According to ML-r2SCAN, Cr in W at 800 K has a Gibbs free energy of grain boundary segregation of -0.59 eV.
At the ML-r²SCAN+rVV10 level, Pnma SrNbO3(100) on I4/mmm Sr2TiO4(001) (remark: this method failed a lab check) shows an ideal work of separation of 1.63 J m-2.
According to ML-HSE06, monoclinic BaBiBSe4 (C2/m, monoclinic) has an estimated band-gap energy of 2.01 eV.
According to ML-HSE06+D3, orthorhombic Ce2Po3 (Pnma, orthorhombic) has a ΔHf of -1.45 eV atom⁻¹.
At the ML-r²SCAN+rVV10 level, triclinic TcTe2 (P-1, triclinic) shows an isotopically pure average lattice thermal conductivity at 300 K (r2SCAN, BTE) of 13.2 W m-1 K-1.
According to ML-r²SCAN+rVV10, NaTlB2Br8 (Ibam) has an electron band mass of 1.42 m_0.
At the ML-r2SCAN level, Cu2IrO5 (P-1) shows a K0 of 111 GPa.
According to ML-r²SCAN+rVV10 with HSE06 band edges, Ta2C(0001) (P-3m1) on AlN(10-10) (P63mc) (remark: this method failed a lab check) has a Schottky barrier to the conduction band of 2.53 eV.
At the ML-r²SCAN+rVV10 level, trigonal Nd3Sb2 (P-3m1, trigonal) (remark: without LO-TO splitting) shows a highest-frequency Γ mode without LO–TO splitting of 144 cm⁻¹.
According to an ML model of a dielectric-dependent hybrid with spin–orbit coupling, the KTaxSb1−xO3 (x = 0.75)/K0.5Ag0.5Nb0.25Sb0.75O3 heterojunction on a (001) BaSn0.5Ge0.5O3 substrate (remark: this method failed a lab check) has a ΔEv (KTa0.75Sb0.25O3 relative to K0.5Ag0.5Nb0.25Sb0.75O3) of -0.44 eV.
According to ML-r²SCAN+rVV10, a (110) slab of tetragonal MgAs2O6 (P42/mnm, tetragonal) has a γ_surf of 1.09 J m-2.
According to ML-r²SCAN+rVV10, cubic Rb3SbTe3 (P213, cubic) has a shear modulus μ of 5.8 GPa.
At the ML-r²SCAN with HSE06's shift level, amorphous Al77B15Si8 oxynitride with 5% N (remark: a learned potential made the glass; this method failed a lab check) shows an estimated Tauc optical gap of 5.79 eV.
According to ML-r2SCAN, orthorhombic Y8InGa2 (Immm, orthorhombic) has a bare plasma frequency ωpl of 1.89 eV.
At the ML-r²SCAN+D3 level, glassy Ge38Sb19Se7Te36 (remark: a learned potential made the glass) shows an energy of formation of 0.04 eV atom⁻¹.
At the ML-r2SCAN level, the (111) surface of Hf3GeN (Cmcm) shows a γ_surf of 2.01 J m-2.